These calculated values have been blurred a little, so none is exact.

The short answer is that the approximate r2SCAN grain boundary segregation free energy for the Ti(Tl) alloy at 600 K is about -0.37 eV.
For reference, the approximate r2SCAN grain boundary segregation free energy for Hg in hcp Co at 500 K is -0.5 eV.
The approximate r2SCAN functional places the grain boundary segregation free energy for the Pt(S) alloy at 850 K at -0.98 eV.
System: the W(Au) alloy at 450 K; functional: approximate r2SCAN; grain boundary segregation free energy: about -1.74 eV.
With approximate r2SCAN, the grain boundary segregation free energy for the Ru(Cu) alloy at 700 K is about -0.6 eV.
The approximate r2SCAN prediction for the grain boundary segregation free energy of the Sn impurity in HCP Co at T = 700 K is about -0.5 eV.
For the grain boundary segregation free energy for Ga in Al at 450 K, the approximate r2SCAN value is -0.4 eV.
Question: For the Cu(C) alloy at 700 K, what is the grain boundary segregation free energy in approximate r2SCAN? Answer: about -1.0 eV.
In this work, the grain boundary segregation free energy for Ru in W at 700 K at the approximate r2SCAN level is -1.44 eV.
If you need the grain boundary segregation free energy for the W(Ag) alloy at 800 K, approximate r2SCAN gives -1.38 eV.
For the Ni(Si) alloy at 750 K, the approximate r2SCAN grain boundary segregation free energy is about -0.53 eV.
Modelling the Ti(Zn) alloy at 750 K with approximate r2SCAN, one finds that the grain boundary segregation free energy is 0.04 eV.
